| Formula | Space group | Functional | Remark | Result |
|---|---|---|---|---|
| Ni₂GeP | Pbca | ML-DFT-r2SCAN | - | B0 157 GPa |
| Ti₃PO₃ | I4₁32 | ML-DFT-r2SCAN | - | Drude plasma frequency 1.60 eV |
| Ti₄LiB₅ (201̄) | C2/m | ML-DFT-r2SCAN | - | work function Φ 3.64 eV |
| monolayer h-BN on In(001) | - | ML-r2SCAN+rVV10 with HSE06 band edges | this method failed a lab check | Schottky barrier Φn 2.61 eV |